Surrogate-model predictions

Task: estimate the surrogate HSE result for $\mathrm{I_{Si}}$–$\mathrm{Sb_{Si}}$ in 3C-silicon carbide.
Answer: binding energy (neutral pair from neutral constituents, energy cost of separating the pair) 0.19 eV

Q: What does ML-HSE give for Al on Hf's site next to Be on Hf's site in monoclinic HfO2 (P21/c)?
A: The binding energy (E$_F$ at midgap, energy cost of separating the pair) is -0.03 eV.

Task: estimate the ML-HSE result for $\mathrm{In_{Si}}$–$\mathrm{Pd_{Si}}$ in silicon.
Answer: binding energy (($\mathrm{In_{Si}}$-$\mathrm{Pd_{Si}}$)$^{1+}$ formed from $\mathrm{In_{Si}}^{0}$ + $\mathrm{Pd_{Si}}^{1+}$, energy cost of separating the pair) 1.31 eV

Task: estimate the ML-HSE result for $\mathrm{C_{Ga}}$–$\mathrm{Ga_{i}}$ in β-gallium(III) oxide.
Answer: binding energy (neutral pair from neutral constituents, energy cost of separating the pair) 3.3 eV

Task: estimate the estimated HSE result for interstitial C next to interstitial H in alpha-Al2O3 (R-3c).
Answer: binding energy (($\mathrm{C_{i}}$-$\mathrm{H_{i}}$)$^{3+}$ formed from $\mathrm{C_{i}}^{2+}$ + $\mathrm{H_{i}}^{1+}$, energy cost of separating the pair) -0.18 eV